Machine-learning estimates (not calculations).

At the ML-r2SCAN meta-GGA level, eulytine-type bismuth germanate shows a phonon free energy at 100 K of 59 meV/atom. According to ML-r2SCAN meta-GGA, Ge3Pb2C5S4O6 (P21/c) has a phonon free energy at 100 K of 76 meV/atom. According to ML-r2SCAN meta-GGA, Sm3WO6(InO3) (P63) has a phonon free energy at 100 K of 60 meV/atom. According to ML-r2SCAN meta-GGA, Mg₂HfS₄ (Pnma) has a phonon free energy at 100 K of 38 meV/atom. According to ML-r2SCAN meta-GGA, K₃SnSi₃O₉F (C2/m) has a phonon free energy at 100 K of 76 meV/atom. At the ML-r2SCAN meta-GGA level, KLa2NbO6 (C2/m) shows a phonon free energy at 100 K of 54 meV/atom. According to ML-r2SCAN meta-GGA, CsSnIO₆ (P6₃22) has a phonon free energy at 100 K of 64 meV/atom. According to ML-r2SCAN meta-GGA, HfIr (Pm3̄m) has a phonon free energy at 100 K of 9 meV/atom. At the ML-r2SCAN meta-GGA level, Co₂FeTe₄ (P3̄) shows a phonon free energy at 100 K of 20 meV/atom. According to ML-r2SCAN meta-GGA, Nb₃In₃Se₄S₄ (Pm) has a phonon free energy at 100 K of 27 meV/atom. According to ML-r²SCAN+U, ZnGaVF6 (C2) has a phonon free energy at 100 K of 42 meV/atom. At the ML-r²SCAN+rVV10 level, YAgTeS (Cmm2) shows a phonon free energy at 100 K of 17 meV/atom. According to ML-r²SCAN+U, Zn₂FeNbO₆ (R3) has a phonon free energy at 100 K of 61 meV/atom. At the ML-r2SCAN meta-GGA level, CaMnOS (P2₁/m) shows a phonon free energy at 100 K of 43 meV/atom. At the ML-r2SCAN meta-GGA level, La3NbO7 (C2221) shows a phonon free energy at 100 K of 53 meV/atom. At the ML-r²SCAN+rVV10 level, BiTmSe₃ (R3m) shows a phonon free energy at 100 K of 14 meV/atom. According to ML-r²SCAN+rVV10, Na₂Cd₃Se₄ (Ibam) has a phonon free energy at 100 K of 13 meV/atom. According to ML-r2SCAN meta-GGA, Na7SiSn8Se17 (C2221) has a phonon free energy at 100 K of 15 meV/atom. According to ML-r²SCAN+U, KNaVNiF₁₀ (Imm2) has a phonon free energy at 100 K of 50 meV/atom. At the ML-r2SCAN meta-GGA level, CaMg₃V₄Se₈ (Pm) shows a phonon free energy at 100 K of 27 meV/atom. According to ML-r²SCAN+U+rVV10, Mn2HF3 (Cmcm) has a phonon free energy at 100 K of 66 meV/atom. According to ML-r2SCAN meta-GGA, Nd₂CaTiO₆ (P2₁/c) has a phonon free energy at 100 K of 58 meV/atom. At the ML-r2SCAN meta-GGA level, CdMgS₂ (P4̄m2) shows a phonon free energy at 100 K of 35 meV/atom. At the ML-r2SCAN meta-GGA level, Sc₂CF₂ (P3̄m1) shows a phonon free energy at 100 K of 60 meV/atom.